# ML estimates (not calculations)

tetragonal samarium mononitride (SmN) (#136), Sc incorporated on the Sm sublattice by ML-DD-RSH-CAM (remark: further charges may be stable; 4f levels left out) → transition level ε(+1/0) measured from the VBM 0.01 eV
P4MnS4 (I-42m) by ML-r2SCAN meta-GGA → orientation-averaged linear expansion coefficient α(300 K) 13.7 ppm/°C
film of PdIn on Si(111) by ML-r²SCAN with HSE06 band edges (remark: this method failed a lab check) → Ec − EF at the interface 0.67 eV
MoSi2 (P6_222, no. 180), neutral V_Mo center, molybdenum-rich environment by ML-r2SCAN meta-GGA → energy of formation 2.97 eV
O3Pb2Sr (Pnma, no. 62), (010) face by ML-r²SCAN+rVV10 → VBM depth below vacuum 4.84 eV
interface of GaAsSb (Sb fraction 0.8125) with AlGaSb (Al fraction 0.25), strained to InP (001) by ML-HSE06+SOC (remark: this method failed a lab check) → conduction band offset Ec(Al0.25Ga0.75Sb) − Ec(GaAs0.1875Sb0.8125) 0.20 eV
O11P2W2 (P-1, no. 2) by ML-r2SCAN meta-GGA → bulk elastic modulus 48.1 GPa
MgSc4 (C2/m, no. 12), (001) face by ML-r2SCAN meta-GGA → work function φ 3.47 eV
Pd3Ti5 (I-42d, no. 122) by ML-r²SCAN+rVV10 → shear modulus 48.2 GPa
HgH17C22N9 (P-1, no. 2) by ML-HSE06 hybrid DFT → estimated band gap 3.25 eV
As2Co2LiTa (P-3m1, no. 164) by ML-r2SCAN meta-GGA → bulk elastic modulus 130 GPa
Ba14MgO32Sn16Sr (P1, no. 1), (10-1) face by ML-r²SCAN+U → surface energy γ 0.51 J/m2
AlBr3 (Pm-3m, no. 221) by ML-r²SCAN+rVV10 → bulk elastic modulus 45.1 GPa
Al3Co6Ga4Zn2 (Pmn2_1, no. 31) by ML-r²SCAN+rVV10 → ΔEf -0.22 eV atom⁻¹
DyGa3 (Pm-3m, no. 221), (100) face by ML-r2SCAN meta-GGA → surface energy γ 1.01 J/m2
FeNbP (P4/nmm, no. 129), (110) face by ML-RPBE → DFT (RPBE) adsorption energy for N* -1.11 eV
BaP2S8Sn (P2_1/c, no. 14) by ML-r2SCAN meta-GGA → hole effective mass mh* 2.20 m_e
HfZrNi4Al2 (P-6m2) by ML-r2SCAN meta-GGA → Drude plasma frequency 4.29 eV
amorphous Nb50Ti25Te25 oxide by ML-r²SCAN+rVV10 (remark: a learned potential made the glass) → density ρ 4.58 g/cm^3
amorphous Hf55Y23Mg22 oxide by ML-r²SCAN with HSE06's shift (remark: a learned potential made the glass; this method failed a lab check) → estimated E_Tauc 5.55 eV
amorphous Sb83Sn17 oxide by ML-r²SCAN+rVV10 (remark: a learned potential made the glass) → formation energy -1.48 eV atom⁻¹
GaSe monolayer/TiN(110) interface by ML-r²SCAN+rVV10 with HSE06 band edges (remark: this method failed a lab check) → Ec − EF at the interface 0.90 eV
melt-quenched amorphous GeSiTeSe (atomic ratio Ge:Si:Te:Se = 32:23:24:21) by ML-HSE06 hybrid DFT (remark: a learned potential made the glass) → estimated bandgap without tail states 1.61 eV
film of CaAg on GaN(10-10) by ML-r²SCAN with HSE06 band edges (remark: this method failed a lab check) → Ec − EF at the interface 1.09 eV